Learned estimates of DFT results for materials that may not exist (not first-principles results)

Within ML-DFT (r2SCAN), the neutral V<sub>O</sub> defect in AgEuLa<sub>2</sub>O<sub>2</sub>Sb<sub>2</sub> [#115] (O-rich) is found to have a formation enthalpy of 6.15 eV.
Within ML-DFT (r2SCAN), the neutral V<sub>Si</sub> defect in ScSi<sub>5</sub>Ta<sub>3</sub>Y<sub>3</sub> [#47] (Si-rich) is found to have a formation enthalpy of 3.34 eV.
The neutral V<sub>Mg</sub> defect in Ir<sub>5</sub>Mg<sub>4</sub> [#193] (Mg-rich) was studied in ML-DFT (r2SCAN), where its formation enthalpy equals 2.21 eV.
Within ML-DFT (r2SCAN), the neutral V<sub>Mo</sub> defect in Al<sub>2</sub>MnMo [#225] (Mo-rich) is found to have a formation enthalpy of 0.72 eV.
Within ML-DFT (r2SCAN), the neutral V<sub>Hg</sub> defect in AlAuHg<sub>2</sub>S<sub>4</sub> [#82] (Hg-rich) is found to have a formation enthalpy of 1.36 eV.
A neutral Ba vacancy in BaPd2In3 [I41/a] (Ba-rich) was studied in ML-DFT (r2SCAN), where its formation enthalpy equals 2.93 eV.
A neutral I vacancy in Sr15MgBi8I8 [Pc] (I-rich) was studied in ML-r2SCAN+rVV10, where its formation enthalpy equals 3.77 eV.
Within ML-DFT (r2SCAN), the neutral V<sub>Al</sub> defect in ordered In<sub>0.25</sub>Al<sub>0.75</sub>P [#215] (Al-rich) is found to have a formation enthalpy of 5.45 eV.
The neutral V<sub>Ag</sub> defect in AgHg<sub>3</sub>Sb<sub>2</sub>Te<sub>2</sub> [#115] (Ag-rich) was studied in ML-r2SCAN+rVV10, where its formation enthalpy equals 0.33 eV.
A neutral La vacancy in LaN [P-6m2] (La-rich) was studied in ML-DFT (r2SCAN), where its formation enthalpy equals 5.79 eV.
The neutral V<sub>Ge</sub> defect in FeGe<sub>4</sub>Sm<sub>2</sub> [#38] (Ge-rich) was studied in ML-DFT (r2SCAN), where its formation enthalpy equals 1.12 eV.
A neutral S vacancy in GeSnS3 [P21/c] (S-rich) was studied in ML-r2SCAN+rVV10, where its formation enthalpy equals 1.22 eV.
The neutral V<sub>S</sub> defect in HoS<sub>3</sub>Sm [#160] (S-rich) was studied in ML-r2SCAN+rVV10, where its formation enthalpy equals 4.49 eV.
Within ML-hybrid DFT (HSE06), a neutral O vacancy in NaKTa2Te2O12 [P312] (O-rich) is found to have a formation enthalpy of 2.25 eV.
A neutral Ca vacancy in CaMgGe [Pnma] (Ca-rich) was studied in ML-DFT (r2SCAN), where its formation enthalpy equals 2.33 eV.
Within ML-r2SCAN+rVV10, the neutral V<sub>Cu</sub> defect in Bi<sub>5</sub>CuS<sub>8</sub> [#5] (Cu-rich) is found to have a formation enthalpy of 0.52 eV.